# Values estimated by a neural network (not calculations)

Compound & Symmetry & System & Method & Remark & Result \\
\hline
B6Se & R-3m, #166 & beryllium-for-boron substitution (Be_B), in the growth that favours it most & ML-r²SCAN with HSE06 band edges & further charges may be stable & formation energy ΔEf with the Fermi level at the center of the bandgap 1.60 eV \\
K4MgU3N8 & R-3m, #166 & - & ML-r2SCAN meta-GGA & - & electron effective mass 5.3 m_e \\
K3PtF7 & Cm & - & ML-r2SCAN meta-GGA & - & total (electronic + ionic) dielectric constant 5.39 \\
Sr2CuCoO3S & P4/nmm & - & ML-HSE06 hybrid DFT & - & electronic dielectric constant 5.10 \\